Formula	Space group	Case	Method	Remark	Result
Ir	Fm-3m, #225	dilute Sc solute	ML-r2SCAN	-	ΔH_sol (elemental solute reference) -2.4 eV
MgCu2SiTeSe3	Cm, #8	-	ML-r2SCAN+rVV10	-	r2SCAN-BTE orientationally averaged lattice thermal conductivity at room temperature in the isotopically pure limit 4 W/(m K)
AlAgO2	Pna21, #33	Ir_O	ML-r2SCAN with HSE06 band edges	further charges may be stable	trap level Et − Ev (+1/0) 1.2 eV
Ba3Li4Si2N6	C2/m, #12	-	ML-r2SCAN	-	CBM effective mass 1.0 m0
BiSn7Ta2Sc4Hf2	Cm, #8	-	ML-r2SCAN	-	incompressibility 97 GPa
K3ReF2	Immm	(010) surface	ML-RPBE	-	E_ads(O) from RPBE 0.1 eV
CuAu (101) on a bixbyite-structured Sc2O3 (110) substrate	-	-	ML-r2SCAN+rVV10 with HSE06 band edges	-	n-type barrier height 2.7 eV
PdTa4	I4/mmm, #139	Ta and Pd on each other's sites, charge: 0	ML-r2SCAN	-	total energy change on exchanging the positions of two nearby atoms 0.9 eV